Values estimated by a neural network for known or invented materials.

Ba3Zr2ZnSi4 (P4mm, tetragonal) by ML-r²SCAN+rVV10 => estimated electronic band gap 0.00 eV
Dy2PdSn (P2_1/m, monoclinic) by ML-r²SCAN+rVV10 (remark: 4f levels left out) => estimated electronic band gap 0.00 eV
Mg6In3CoSn11 (R3m, rhombohedral) by ML-DFT (r2SCAN) => estimated electronic band gap 0.00 eV
K2Be(OH)6 (R-3) by ML-DFT (r2SCAN) => estimated electronic band gap 5.08 eV
CoGaRuO6 (P4_2nm, tetragonal) by ML-r²SCAN+U => estimated electronic band gap 0.14 eV
K3YI3Cl3 (R3) by ML-r²SCAN+rVV10 => estimated electronic band gap 4.24 eV
ordered Cs1.5Li0.5CrO4 (P-3m1, trigonal) by ML-DFT (r2SCAN) => estimated electronic band gap 3.35 eV
Cs2LuF5 (Pnma, orthorhombic) by ML-DFT (r2SCAN) => estimated electronic band gap 6.95 eV
Re3Ni4Ru3O16 (R3) by ML-r²SCAN+U => estimated electronic band gap 0.17 eV
ordered Ba0.5Ca0.5Te0.5Se0.5 (R3m, rhombohedral) by ML-r²SCAN+rVV10 => estimated electronic band gap 1.82 eV
Li2Si2O5·10H2O (C2, monoclinic) by ML-r²SCAN+rVV10 => estimated electronic band gap 5.54 eV
Pa3As4 (I-43d, cubic) by ML-DFT (r2SCAN) => estimated electronic band gap 0.00 eV